K0.5Na0.5Ta0.25Nb0.75O3/LaAl0.5Sc0.5O3 on NdScO3(001)
functional: an ML model of a dielectric-dependent hybrid with spin–orbit coupling
remark: this method failed a lab check
hole barrier from the first layer into the second: 0.19 eV

Ge0.90625Sn0.09375/ZnSe on GaAs(110)
functional: ML-HSE06 with spin–orbit coupling
remark: this method failed a lab check
hole barrier from the first layer into the second: 1.78 eV

orthorhombic Sc2S3(001) on top of tetragonal HfGeO4(001)
functional: ML-r2SCAN+rVV10 with HSE06 band edges
valence offset (film less substrate): 3.18 eV

amorphous As33Ge21Te17Se29
functional: ML-r²SCAN
remark: a learned potential made the glass
static dielectric constant: 14.3

BaMnSi2S6 (P1), V_Mn
functional: ML-r2SCAN+rVV10 with HSE06 band edges
remark: further charges may be stable
transition level above valence band (0/-1): 0.98 eV

a-Al58P30Co12
functional: ML-r²SCAN
remark: a learned potential made the glass
formation energy: -0.30 eV/atom

GaSnGe2 (I-42d)
functional: ML-r²SCAN
shear modulus: 16.5 GPa

Sc4Cd2Co8As3 (Pmmn)
functional: ML-GGA-PBEsol
energy of formation: -0.50 eV/atom

AuIn2Bi (P-3m1)
functional: ML-r2SCAN+rVV10
plasma frequency: 6.51 eV

melt-quenched amorphous 43.2B2O3–40SiO2–16.8La2O3 (mol%)
functional: ML-r2SCAN with HSE06's shift
remark: a learned potential made the glass; this method failed a lab check
estimated Tauc gap: 6.67 eV

melt-quenched amorphous Ge43Sb28Te19Se10
functional: ML-r2SCAN+D3
remark: a learned potential made the glass
estimated gap without tail states: 1.03 eV

Pd(111) bonded to Li2O(111) (antifluorite structure)
functional: ML-r2SCAN+rVV10
remark: this method failed a lab check
work of separation: 0.83 J/m²

K2Pt3HfS6 (R-3m)
functional: ML-r2SCANh
electronic permittivity: 5.95

Pu2Mg8As2W (I-4)
functional: ML-r²SCAN
bulk modulus: 55 GPa

ErPt2 contact on AlSb(001)
functional: ML-r²SCAN
interface energy: 0.18 J/m²

Pt2Ti3O8 (C2/m), Pt diffusing interstitially, ion charge: 2, path: the easiest
functional: ML-r2SCAN+rVV10 on a learned potential's paths
migration barrier: 0.94 eV